Surrogate-model predictions

ML-predicted r²SCAN gives diffusion of interstitial Br in diamond-cubic C (q=0) a migration barrier of 3.3 eV.
surrogate HSE06 predicts that diffusion of interstitial Ru in θ-Al2O3 (q=+2) has a migration barrier of 1.29 eV.
ML-HSE06 gives diffusion of interstitial Mo in wurtzite ZnO (q=+1) a migration barrier of 0.93 eV.
ML-predicted r²SCAN predicts that diffusion of interstitial Y in rhombohedral LaAlO3 (q=+3) has a migration barrier of 2.03 eV.
estimated r²SCAN predicts that diffusion of interstitial Cr in monoclinic ZrO2 (q=+2) has a migration barrier of 2.7 eV.
ML-predicted HSE06 predicts that diffusion of interstitial P in zinc-blende ZnTe (q=0) has a migration barrier of 0.68 eV.
estimated r²SCAN gives diffusion of interstitial Ta in rutile TiO2 (q=+2) a migration barrier of 2 eV.
estimated HSE06 gives diffusion of interstitial Au in rhombohedral YOF (q=-1) a migration barrier of 1.42 eV.
estimated HSE06 predicts that diffusion of interstitial Ta in fluorite-type CaF2 (q=+2) has a migration barrier of 2.31 eV.
estimated r²SCAN gives diffusion of interstitial Zr in zinc-blende GaAs (q=0) a migration barrier of 1.68 eV.
ML-HSE06 predicts that Ti migration by the vacancy mechanism in BAs (F-43m) (zinc-blende, on B's site, paired with a vacancy of B, charge 0) has a migration barrier of 4.11 eV.
surrogate r²SCAN gives diffusion of interstitial Cd in α-quartz SiO2 (q=+2) a migration barrier of 0.15 eV.